Estimates, from a fitted model

# ML-estimated energy gap [electron volts]; ML-estimated Debye temperature [kelvins]; ML-estimated coefficient of thermal conductivity [W m⁻¹ K⁻¹]; ML-estimated volume per atom [Å³]
Co0.95Zn0.05Cl2 is 3.84 212 2.62 21
P4₂/mbc Pb₃I₀.₀₁O₃.₉₉ is 2.17 194 1.44 18.6
NaMgN (sodium magnesium nitride) is 2.19 591 6.6 13.6
K₀.₉Na₀.₁In₅S₈ (potassium sodium indium sulfide) is 2.23 233 1.61 23
Ba₃FeS₃.₄Te₀.₆Cl is 1.47 224 0.92 28
Nd₂Ta₁.₈Sb₀.₂O₇Cl₂ is 3.93 348 1.89 15.0
Sb2S2.65Se0.35 is 1.50 209 1.00 25
Cu₀.₆₅Ga₀.₆₁₅Ge₀.₃₇₅S₁.₈₈In₀.₁₂ is 2.13 323 1.97 19.9
Ama2 PdCdSnSe₃.₉₂S₀.₀₈ is 1.17 177 0.95 26
NaAsS₀.₁Se₁.₉ is 1.78 187 0.81 26
NaAgCl₁.₉O₀.₁ is 3.75 201 0.65 22
CsSnRhS₄ (cesium tin rhodium sulfide) is 1.55 201 1.38 26
B₃KO₇Zn₂ is 4.25 397 3.13 12.4
Sc₂MnO₆ (scandium manganese oxide) is 1.68 548 5.8 11.2
CsSmSiS2Se2 is 2.99 185 0.79 29
Na₂CdSn₂Se₆ (sodium cadmium tin selenide) is 2.12 157 0.88 29
Ca₀.₁₈Mn₀.₈₂SiN₂ is 3.46 673 7.6 11.2
CuAl₀.₃₉Ga₀.₆₁Te₂ (copper aluminum gallium telluride) is 1.51 228 4.05 27
Al3.9Ga0.1Bi2O9 is 3.30 483 4.93 11.8
Mg₂.₈Zn₀.₂Ga₂As₄ (magnesium zinc gallium arsenide) is 1.55 303 2.76 22
Ga₁.₈Fe₁.₂O₅ (gallium iron oxide) (C2/m) is 2.07 532 5.9 10.5
CdC₆N₅H₅O₂ is 3.65 241 2.03 11.3
Ag2Te2O7 is 1.84 282 3.29 13.3
CsPS₂ is 2.93 143 1.08 31
CuB₂S₄ is 1.55 428 5.7 15.3
SmHoO₃ (samarium holmium oxide) (Pnma) is 5.44 407 2.09 14.3
AlS (aluminum sulfide) is 2.64 323 11.6 21
NaAlS2 is 4.34 315 3.18 22
Mn2As3Cl is 1.19 260 3.12 20
Zn₀.₉₈Bi₀.₀₂O (zinc bismuth oxide) is 3.18 410 20.4 12.1
NdH₆Ir₃O₁₅ is 1.20 294 2.32 11.5
Eu₃Si₂Ag₆Se₁₀ is 1.82 173 0.51 25